Estimates for ideal, clean interfaces

## P63/mmc Be(0001) on Fd-3m YIr2(111)
ML-r²SCAN+rVV10 results
work of separation: 3.3 J/m²

## MnP-structured NiGe(210) with a Zr(0001) overlayer
ML-r²SCAN+rVV10 results
remark: this method has passed no lab check, and failed one on pairs that react
work of separation: 3.4 J/m²

## LuIr2(110)/TiSi2(021) [Cmcm] stack
ML-r²SCAN+rVV10 results
work of separation: 4.6 J/m²

## HfMo2(111)/Li(100) stack
ML-r²SCAN+rVV10 results
work of separation: 2.5 J/m²

## V(100)/CdZnTe2(100) [zincblende (110)] stack
ML-r²SCAN+rVV10 results
remark: this method failed a lab check: work of separation
work of separation: 1.7 J/m²

## F-43m ZnSe(110) on P42/mnm ZnF2(110)
ML-r²SCAN+rVV10 results
work of separation: 0.3 J/m²

## LuN(100)/SiO2(001) [I-42d] stack
ML-r²SCAN+rVV10 results
work of separation: 2.9 J/m²

## In(101)/YbPd(110) stack
ML-r²SCAN+rVV10 results
work of separation: 1.9 J/m²